Surrogate-model predictions for real and hypothetical materials (not simulated directly):

When monoclinic La4Ni2Pd in Cc, #9 is calculated with ML-r2SCAN, the bulk modulus is 48.0 GPa.
When Fr7CsPd4F24 in P-1 is calculated with ML-r²SCAN+rVV10, the bulk modulus is 23.4 GPa.
We ran ML-r2SCAN on monoclinic LaGaAlN3 in Cc, #9 and found that its bulk modulus is 153 GPa.
When orthorhombic MgAlH5 in C2221, #20 is calculated with ML-r²SCAN+rVV10, the bulk modulus is 49.2 GPa.
We ran ML-r2SCAN on ReHfP in Pmn21 and found that its bulk modulus is 227 GPa.
When hexagonal SrRh2B in P6222, #180 is calculated with ML-r2SCAN, the bulk modulus is 128 GPa.
We ran ML-r2SCAN on tetragonal InCaRh4Si4 in P4/mmm, #123 and found that its bulk modulus is 144 GPa.
We ran ML-r2SCAN on hexagonal BeAl2Te2 in P63mc, #186 and found that its bulk modulus is 37.9 GPa.
We ran ML-r2SCAN on cubic Nb4Sc3Fe in Im-3m, #229 and found that its bulk modulus is 106 GPa.
We ran ML-r2SCAN on tetragonal Ni2TiSn in P4/mmm, #123 and found that its bulk modulus is 159 GPa.
When orthorhombic TlNbHfO5 in Ima2, #46 is calculated with ML-r²SCAN+U, the bulk modulus is 129 GPa.
When trigonal ScHf2C2 in P-3m1, #164 is calculated with ML-r2SCAN, the bulk modulus is 141 GPa.
When tetragonal GdLu(PO4)2 in I-4m2, #119 is calculated with ML-r2SCAN, the bulk modulus is 154 GPa.
When rhombohedral CuGe3 in R-3m, #166 is calculated with ML-r2SCAN, the bulk modulus is 79 GPa.
We ran ML-r2SCAN on tetragonal CaZrH4 in I41/amd, #141 and found that its bulk modulus is 83 GPa.
We ran ML-r2SCAN on HfRhPd2 in P4/mmm and found that its bulk modulus is 207 GPa.